# A fitted model's guesses for materials that may not exist (not simulated directly)

When the B-ended vanadium diboride (0001)/nickel (001) interface is calculated with ML-r²SCAN+rVV10 (remark: this method failed a lab check), the ideal work of separation (W_sep) is 5.02 J m-2.

We ran ML-r²SCAN+rVV10 on the strontium orthotitanate (001)/cobalt aluminide (110) interface (remark: this method failed a lab check) and found that its ideal work of separation (W_sep) is 1.00 J m-2.

When the osmium dioxide (101)/CuPd (110) interface is calculated with ML-r²SCAN+rVV10 (remark: this method failed a lab check), the ideal work of separation (W_sep) is 2.02 J m-2.

We ran ML-r²SCAN+rVV10 on Ni(001) on WB(112) (α-MoB structure) (remark: this method failed a lab check) and found that its ideal work of separation (W_sep) is 4.70 J m-2.

We ran ML-r²SCAN+rVV10 on the Si-ended titanium silicon carbide (0001)/chromium (110) interface (remark: this method failed a lab check) and found that its ideal work of separation (W_sep) is 4.18 J m-2.

We ran ML-r²SCAN+rVV10 on NiAl(110) on WO3(−101) (monoclinic tungsten trioxide structure) (remark: this method failed a lab check) and found that its ideal work of separation (W_sep) is 0.80 J m-2.

We ran ML-r²SCAN+rVV10 on Al3Sc(111) on O-ended PtCoO2(01−11) (delafossite structure) (remark: this method failed a lab check) and found that its ideal work of separation (W_sep) is 3.33 J m-2.

We ran ML-r²SCAN+rVV10 on Cd(0001) on NaTaO3(001) (orthorhombic perovskite structure) (remark: this method failed a lab check) and found that its ideal work of separation (W_sep) is 0.46 J m-2.

We ran ML-r²SCAN+rVV10 on the niobium disilicide (11−21)/beryllium (0001) interface (remark: this method failed a lab check) and found that its ideal work of separation (W_sep) is 2.89 J m-2.

When the Nb-ended Nb2AlC (0001)/copper (001) interface is calculated with ML-r²SCAN+rVV10 (remark: this method failed a lab check), the ideal work of separation (W_sep) is 4.33 J m-2.

When the tantalum pentoxide (111)/titanium nitride (001) interface is calculated with ML-r²SCAN+rVV10 (remark: this method failed a lab check), the ideal work of separation (W_sep) is 1.27 J m-2.

We ran ML-r²SCAN+rVV10 on the potassium magnesium fluoride (110)/ruthenium (0001) interface (remark: this method failed a lab check) and found that its ideal work of separation (W_sep) is 0.65 J m-2.

We ran ML-r²SCAN+rVV10 on the hafnium disilicide (111)/rhodium (001) interface (remark: this method failed a lab check) and found that its ideal work of separation (W_sep) is 5.00 J m-2.

When the yttrium orthoaluminate (100)/titanium (0001) interface is calculated with ML-r²SCAN+rVV10 (remark: this method failed a lab check), the ideal work of separation (W_sep) is 2.43 J m-2.

When the calcium fluoride (110)/iridium (111) interface is calculated with ML-r²SCAN+rVV10 (remark: this method failed a lab check), the ideal work of separation (W_sep) is 0.56 J m-2.

We ran ML-r²SCAN+rVV10 on Cu(001) on RuB2(110) (ruthenium diboride structure) (remark: this method failed a lab check) and found that its ideal work of separation (W_sep) is 3.55 J m-2.

When the tantalum hemicarbide (01−12)/bismuth (0001) interface is calculated with ML-r²SCAN+rVV10 (remark: this method failed a lab check), the ideal work of separation (W_sep) is 1.98 J m-2.

We ran ML-r²SCAN+rVV10 on the beryllium oxide (11−20)/copper (001) interface (remark: this method failed a lab check) and found that its ideal work of separation (W_sep) is 0.69 J m-2.

When TiN(001) on Nb2O5(110) (B-type pentoxide structure) is calculated with ML-r²SCAN+rVV10 (remark: this method failed a lab check), the ideal work of separation (W_sep) is 1.36 J m-2.

When the Sr-ended strontium stannate (010)/iridium (111) interface is calculated with ML-r²SCAN+rVV10 (remark: this method failed a lab check), the ideal work of separation (W_sep) is 0.94 J m-2.

We ran ML-r²SCAN+rVV10 on the lithium oxide (111)/sodium (110) interface (remark: this method failed a lab check) and found that its ideal work of separation (W_sep) is 0.20 J m-2.

We ran ML-r²SCAN+rVV10 on the dititanium nitride (111)/scandium trialuminide (111) interface (remark: this method failed a lab check) and found that its ideal work of separation (W_sep) is 2.43 J m-2.

When the hafnium carbide (001)/platinum (111) interface is calculated with ML-r²SCAN+rVV10 (remark: this method failed a lab check), the ideal work of separation (W_sep) is 3.48 J m-2.

We ran ML-r²SCAN+rVV10 on the bixbyite-structured indium oxide (110)/gallium (010) interface (remark: this method failed a lab check) and found that its ideal work of separation (W_sep) is 1.55 J m-2.